README: all listed values are machine-learned estimates of what the stated method would give and should not be cited as calculations or measurements. Some random noise has been added.

Estimated DFT-HSE06 puts the binding energy (drop in energy from two distant neutral defects to one neutral pair) for a pair of adjacent defects in monolayer MoS2 comprising an adsorbed Cu atom and the Bi_Mo substitutional defect at 2.0 eV.
With the estimated DFT-HSE06 functional, the binding energy (positive if they attract) (between neutral defects) for a sulfur-for-fluorine substitution next to an interstitial lithium atom in cubic calcium difluoride (Fm-3m) works out to about 4.97 eV.
We consider the Te–Cl complex (TeP–ClP) in ZB InP, for which the estimated DFT-HSE06 binding energy (positive means attraction) for neutral pair from neutral constituents is about 0.4 eV.
The estimated DFT-HSE06 result for the association energy (positive = bound) for neutral pair from neutral constituents of the Si-Br pair (Si_O–Br_O) in corundum (Al2O3) is 4.3 eV.
The estimated DFT-HSE06 functional places the defect-pair binding energy for an extra Ta atom on the monolayer with an empty S lattice site as its nearest neighbour in monolayer MoS2 (remark: all defects neutral) at 2.4 eV.
Within estimated DFT-HSE06, the binding energy (positive if they attract) (between neutral defects) for Mo on Ga's site next to N on As's site in zinc-blende GaAs (F-43m) comes to 0.8 eV.
Method: estimated DFT-HSE06; property: E_bind (energy released on pairing) for neutral pair from neutral constituents; structure: a Mg_In-Cd_Ga pair in CuAu-I ordered In0.5Ga0.5As (P-4m2, #115, ordered alloy phase); value: 0.8 eV.
Estimated DFT-HSE06 predicts the pairing energy (energy cost of separating the pair) for neutral defects for Sb on O's site next to interstitial Ta in Si2N2O (Cmc21) to be 4.48 eV.
If you need the binding energy E_b (> 0 is attractive) for neutral defects for interstitial Zn next to interstitial Zr in ceria (CeO2) (Fm-3m), estimated DFT-HSE06 gives 0.68 eV.
Result for a substitutional silicon impurity at the oxygen site complexed with an interstitial tantalum atom in rutile titanium(IV) oxide, estimated DFT-HSE06 level, binding energy (positive if they attract) (between neutral defects): -0.38 eV.
Estimated DFT-HSE06 predicts the pairing energy for neutral pair from neutral constituents (energy released on pairing) for Si on Be's site next to interstitial Cl in wurtzite BeO (P63mc) to be 4.85 eV.
The value we adopt for the estimated DFT-HSE06 association energy (neutral defects, positive if bound) of the Ni(i)-Ru(i) associate in cubic CaF2 (Fm-3m) is 0.43 eV.
As for Bi on As's site next to interstitial vanadium in cubic BAs (F-43m), the binding energy (positive if they attract) (between neutral defects) with estimated DFT-HSE06 comes out at about 0.3 eV.
Here the complex binding energy (energy released on pairing) for neutral pair from neutral constituents for interstitial Al next to interstitial Pt in wurtzite GaN (P63mc) is given by estimated DFT-HSE06 as 1.59 eV.
For Cr in an interstitial position paired with B in an interstitial position in monoclinic hafnia (P2_1/c), estimated DFT-HSE06 gives the E_bind (neutral pair from neutral constituents, energy cost of separating the pair) as 0.86 eV.
Here the binding energy E_b (energy cost of separating the pair) for neutral pair from neutral constituents for N on O's site next to interstitial B in rutile GeO2 (P42/mnm) is given by estimated DFT-HSE06 as 4.0 eV.
For reference, the estimated DFT-HSE06 binding energy E_b (neutral pair from neutral constituents, positive = bound) for a sodium–chlorine defect pair (Naᵢ–Cl(Se)) in zinc selenide is 0.8 eV.
Modelling a Ru interstitial complexed with a vanadium interstitial in C-type Sc2O3 with estimated DFT-HSE06, one finds that the pairing energy for neutral defects (> 0 is attractive) is 0.89 eV.
